Properties predicted by machine learning for possibly hypothetical materials (not simulated directly)

When amorphous SiO₂–Y₂O₃–Sc₂O₃–Al₂O₃ (57.1 mol% SiO₂, 27.9 mol% Y₂O₃, 7.9 mol% Sc₂O₃, 7.1 mol% Al₂O₃) is calculated with an ML model of a learned potential, the dens. is 3.74 g/cm³.
We ran ML-r²SCAN on Ta2Ti2C3 in C2/m and found that its bulk resistivity at room temperature is 21.1 uOhm cm.
When Pnma ZrPtGe(100) on F-43m SiGe(110) is calculated with ML-r2SCAN+rVV10 with HSE06 band edges (remark: this method failed a lab check), the n-type Schottky barrier height is 0.85 eV.
When the Ga_S + S_Ga antisite pair in Sc₇Ga₂S₂ in Imm2, No. 44 (charge: 0) is calculated with ML-r²SCAN, the antisite pair formation energy (nearby sites) is 0.93 eV.
When V_Sn in K₂Pd₃SnSe₆ in R-3m, No. 166 (optimal growth conditions for forming the defect) is calculated with ML-r2SCAN with HSE06 band edges (remark: further charges may be stable), the defect formation enthalpy with the Fermi energy at midgap is 1.89 eV.
When amorphous ZnO–WO₃–GeO₂ (75 mol% ZnO, 15 mol% WO₃, 10 mol% GeO₂) is calculated with ML-r2SCAN+rVV10 (remark: a learned potential made the glass), the ΔE_form is -1.77 eV per atom.
When a-Al₀.₉Zn₀.₁O₁.₄₅ in contact with GaP is calculated with ML-r2SCAN with hybrid band edges (remark: a learned potential made the glass; this method failed a lab check), the conduction band offset of Al₀.₉Zn₀.₁O₁.₄₅ with respect to GaP is 1.46 eV.
We ran ML-r²SCAN on Cu₇Au₂Al in Amm2, No. 38 and found that its estimated bandgap energy is 0.00 eV.